Surrogate-model predictions (not simulated directly):

crystal; symmetry; case; functional; remark; result
Ca₁₂Zn₆In; Im3̄; (100) slab; ML-DFT (r2SCAN); -; workfunction 2.89 eV
Ca₈As₂S₅; P2₁/c; Ca-site vacancy; ML-r²SCAN+rVV10 with HSE06 band edges; further charges may be stable; (0/-) acceptor level above the valence band 0.27 eV
non-crystalline Si₀.₈₅Y₀.₁₅OxNy (N/(N+O) = 0.37); -; -; ML-hybrid DFT (HSE06); a learned potential made the glass; predicted gap with tail states 4.51 eV
Tb2Ir2Si; C2/c; -; ML-DFT (r2SCAN); -; ρ(300 K) 103 μΩ cm
La₃YAl₆; P6̄; (101̄0) slab; ML-RPBE; -; N adsorption energy (RPBE) -1.72 eV
Pt; Fm-3m; dilute V solute; ML-DFT (r2SCAN); -; ΔH_sol (elemental solute reference) -2.62 eV
beta-Y₅Mg₂₄; -; (110) slab; an ML model of the study of adsorption in HSE06+D4 (starting from r²SCAN+rVV10's structures); -; hydrogen adsorption energy E_ads at the HSE06-D4 level -0.87 eV
interface of β-Al₀.₅Ga₁.₅O₃ with β-AlIn₀.₅Ga₀.₅O₃, coherently strained to (001)-oriented β-AlGaO₃; -; -; an ML model of a dielectric-dependent hybrid + spin-orbit coupling; this method failed a lab check; conduction band lineup (β-AlIn₀.₅Ga₀.₅O₃ measured from β-Al₀.₅Ga₁.₅O₃) -0.39 eV